Estimates, from a fitted model

For each compound: ML-estimated linear thermal expansion coefficient [10⁻⁶/K]; ML-estimated thermal conductivity k [W/(m K)]; ML-estimated incompressibility [GPa]; ML-estimated highest optical mode frequency [cm⁻¹]
CaFe2S20 = 20 2.0 18 525
YGe0.2Si1.47 = 13 13 90 404
KH3TeO5 = 22 1.4 40 2535
Fe3Ti = 11 22 160 307
CsTiPO5 = 9 2.0 80 1144
Mn0.04Re0.96 (space group P63/mmc) = 6.5 39 370 161
Ni2Os2O7 = 6.8 9 210 710
Cs0.98Rb0.02 = 61 22 2.0 139
Na0.99Fe0.7Ni0.3O2 = 12 4.8 130 595
BaPtO3 (space group Pm-3m) = 11 5.6 120 574
Sm0.98Nd0.02 = 13 7.8 37 122
Sc0.98Ti0.02 = 10 15 57 234
KIn5PdSe10 = 16 0.75 27 261
Pt2Se2As = 9 2.5 100 274
Y0.98Ga0.02PO4 = 6.0 9 150 1061
Ag3As = 22 21 90 164